Estimated by a model fitted to DFT

formula & theory & work of separation [J/m²] \\
\hline
Ti$_{8}$C$_{5}$(0001) grown on Ag(111) & estimated r2SCAN+rVV10 & 3.33 \\
Pt$_{2}$Te$_{3}$(0001) grown on ScTe(10$\bar{1}$0) & estimated r2SCAN+rVV10 & 0.28 \\
TiO(201) grown on PtIn$_{2}$(111) & estimated r2SCAN+rVV10 & 1.9 \\
YMg(100) grown on Ag(100) & estimated r2SCAN+rVV10 & 2.12 \\